These calculated values have been blurred a little, so none is exact

## monoclinic HfO2 [P21/c], Si on Hf's site next to Si on Hf's site
approximate DFT-HSE06 results
transition level above valence band (+1/0): 0.67 eV

## wurtzite beryllium oxide, fluorine–vacancy complex (F_O–V_Be)
approximate DFT-HSE06 results
transition level below conduction band (-1/-3): 0.57 eV

## disilicon dinitride oxide (Si2N2O) [Cmc21], boron–phosphorus complex (B_Si–P_Si)
approximate DFT-HSE06 results
transition level above valence band (+1/0): 0.06 eV

## WS2 [P63/mmc], Br migration by the interstitial mechanism, bulk 2H, charge +1
approximate DFT-HSE06 results
migration barrier (within the (0 0 1) plane): 0.09 eV

## β-Ga2O3 [C2/m], Ti on Ga's site next to interstitial O
approximate DFT-HSE06 results
transition level below conduction band (+1/-1): 1.9 eV

## SnO2 [P42/mnm], Mn migration by the interstitial mechanism, rutile, charge +2, unpaired electrons: 5
approximate DFT-r2SCAN results
migration barrier (along [0 0 1]): 0.17 eV

## sapphire (alumina), hafnium–vacancy complex (Hf_Al–V_Al)
approximate DFT-HSE06 results
transition level above valence band (+1/0): 0.97 eV

## m-zirconia, aluminum–calcium complex (Al_Zr–Ca_Zr)
approximate DFT-HSE06 results
binding energy (positive if they attract) (Al_Zr(-1) + Ca_Zr(-2) → Al_Zr–Ca_Zr(-3)): 0.41 eV

## 4H-silicon carbide [P63mc], sulfur–titanium complex (S_C–Ti_Si)
approximate DFT-HSE06 results
binding energy (positive if they attract) (between neutral defects): 1.78 eV

## calcium fluoride (CaF2) [Fm-3m], migration of the tungsten interstitial, fluorite-type, q = +2
approximate DFT-HSE06 results
remark: 4 of the search's elastic bands or relaxations gave no result, which could hide a lower path; r2SCAN's barrier changed by -0.58 eV from the smaller supercell to the larger, so it may not be converged in the cell's size; The program warned of excitonic_instability at the lowest form or on the highest hop, so an electronic state may not be the lowest; At the highest saddle the closed shell isn't the lowest electronic state
migration barrier (in all three dimensions): 3.5 eV

## bixbyite In2O3 [Ia-3], Mo on In's site next to Sn on In's site
approximate DFT-HSE06 results
transition level below conduction band (+4/+3): 1.09 eV

## zinc telluride (ZnTe), zinc divacancy (V_Zn–V_Zn)
approximate DFT-HSE06 results
remark: the host may rearrange around v_Zn–v_Zn(0); v_Zn–v_Zn can rearrange into a lower defect
binding energy (positive if they attract) (v_Zn(0) + v_Zn(0) → v_Zn–v_Zn(0)): 1.12 eV

## gallium nitride (GaN), aluminum–fluorine complex (Al_Ga–F_i)
approximate DFT-HSE06 results
remark: Al_Ga–F_i can rearrange into a lower defect
transition level below conduction band (+1/-1): 1.83 eV

## aluminum nitride (AlN), carbon–hydrogen complex (C_N–H_i)
approximate DFT-HSE06 results
binding energy (positive if they attract) (C_N(-1) + H_i(-1) → C_N–H_i(-2)): 0.07 eV

## silica (SiO2) [P3221], migration of the gold interstitial, α-quartz, q = -1
approximate DFT-HSE06 results
migration barrier (along [0 0 1]): 0.4 eV

## diamond cubic Si [Fd-3m], Au on Si's site next to N on Si's site
approximate DFT-HSE06 results
transition level above valence band (+1/0): 0.2 eV

## carbon (C) [Fd-3m], beryllium–beryllium complex (Be_C–Be_C)
approximate DFT-HSE06 results
transition level below conduction band (+1/0): 5.48 eV

## 2H-molybdenum disulfide, tungsten–vacancy complex (W_Mo–V_Mo)
approximate DFT-HSE06 results
binding energy (positive if they attract) (between neutral defects): -0.12 eV

## gallium arsenide (GaAs), gallium-vacancy-assisted migration of gallium-site magnesium, q = -4
approximate DFT-r2SCAN results
remark: The guest and the vacancy have formal charges of one sign, so they may repel, and be kept together only by the definition; In r2SCAN a form with the empty site further from the guest, or the host further rearranged, lies up to 0.2 eV below the lowest compact form; The r2SCAN search in 216 sites also met a path whose top is at only about 1.8 eV
migration barrier (in all three dimensions): 1.75 eV

## gallium antimonide (GaSb), migration of the silver interstitial, q = +1
approximate DFT-r2SCAN results
migration barrier (in all three dimensions): 0.49 eV

## zincblende Si0.5Ge0.5, antimony–vacancy complex (Sb_Si–V_Si), ordered alloy structure
approximate DFT-HSE06 results
remark: Sb_Si–v_Si(0) can rearrange into a lower defect; Sb_Si–v_Si can rearrange into a lower defect
binding energy (positive if they attract) (Sb_Si(+1) + v_Si(-1) → Sb_Si–v_Si(0)): 0.77 eV

## zircon-type hafnium silicate, phosphorus–titanium complex (P_Si–Ti_Hf)
approximate DFT-HSE06 results
binding energy (positive if they attract) (P_Si(-1) + Ti_Hf(-2) → P_Si–Ti_Hf(-3)): 0.09 eV

## ordered Hf0.5Zr0.5O2 [Pc], tungsten–yttrium complex (W_Hf–Y_Zr), ordered alloy structure
approximate DFT-HSE06 results
binding energy (positive if they attract) (W_Hf(+1) + Y_Zr(-1) → W_Hf–Y_Zr(0)): 0.72 eV

## zinc oxide (ZnO), aluminum–sulfur complex (Al_Zn–S_O)
approximate DFT-HSE06 results
binding energy (positive if they attract) (Fermi level at mid-gap): -0.64 eV